Estimates, from a fitted model

For each compound: ML-estimated energy gap [electron-volts]; ML-estimated bulk modulus K [GPa]
RbH1.4Li0.6I3O9 is 4.11 26.5
CsCdSbSe3 is 1.84 17.7
CoErO₈Sb₂ is 2.47 165
Sr<sub>6</sub>EuAl<sub>5</sub>N<sub>6</sub>Cl<sub>11</sub> is 3.24 47.5
Be0.24Zn0.76O is 4.03 157
RbSiB<sub>3</sub>O<sub>7</sub> is 7.32 56
CsPdI<sub>2</sub>Br is 1.38 13.0
RbZn2InS4 is 3.09 39.4
TaS<sub>2</sub>F (Pm-3m, No. 221) is 1.60 44.5
Li<sub>2</sub>CdSe<sub>2</sub> is 2.39 41.2
LiP<sub>0.04</sub>Ta<sub>0.96</sub>O<sub>3</sub> is 4.55 141
LiHgZrAgSe<sub>4</sub> is 1.32 43.6
YCu0.9Hg0.1O2 is 3.24 123
LiBiO<sub>3</sub> is 2.45 90
Li<sub>2</sub>Nd<sub>2</sub>Ti<sub>3</sub>O<sub>10</sub> is 3.53 136
Y<sub>2</sub>GeS<sub>5</sub> is 2.40 64
Dy<sub>3</sub>Ga<sub>9</sub>CoS<sub>19</sub> is 2.15 56
MgCd2Zn2Te5 is 2.12 42.7
KScSe1.8S0.2O6 is 5.28 34.7
Cu<sub>2</sub>P<sub>3</sub>I is 1.69 57
BaCa<sub>2</sub>P<sub>2</sub> is 2.16 39.3
MnP<sub>2</sub>(SN)<sub>2</sub> is 2.98 35.5
Tl2ZnSe2 (Ibam) is 1.49 26.2
LiNbV4O13 is 2.32 64